# ML estimates for materials that may not exist (not first-principles results)

Q: What does ML-DD-RSH-CAM with spin-orbit coupling give for Y6WO12 in No. 148?
A: The estimated band gap is 5.77 eV.

Q: What does ML-DFT-HSE06 give for RbIn8As7Te2 in No. 115?
A: The estimated band gap is 0.50 eV.

Q: What does ML-DFT-HSE06 give for AmSbO3 in No. 62?
A: The estimated band gap is 1.87 eV.

Q: What does ML-DFT-HSE06 give for BaAg7F12 in No. 204?
A: The estimated band gap is 0.00 eV.

Task: estimate the ML-DFT-HSE06 result for BaCa3Ga2Nb2O12 in No. 132.
Answer: estimated band gap 4.77 eV

Task: estimate the ML-DFT-HSE06 result for C32H26N2O4 in No. 2.
Answer: estimated band gap 3.30 eV

Q: What does ML-DFT-HSE06 give for KCaNpCl6 in P-31c?
A: The estimated band gap is 4.04 eV.

Task: estimate the ML-DFT-HSE06 result for Mg8InRh7F48 in No. 148.
Answer: estimated band gap 1.27 eV

Task: estimate the ML-DFT-HSE06 result for Li7Ca2CuN4 in No. 44.
Answer: estimated band gap 1.38 eV

Q: What does ML-DFT-HSE06 give for KNaPdF6 in No. 149?
A: The estimated band gap is 4.67 eV.

Task: estimate the ML-DFT-HSE06 result for Y2CoO2Se2 in No. 12.
Answer: estimated band gap 2.66 eV

Task: estimate the ML-DFT-HSE06 result for Sb2TeSe2 in No. 165.
Answer: estimated band gap 0.60 eV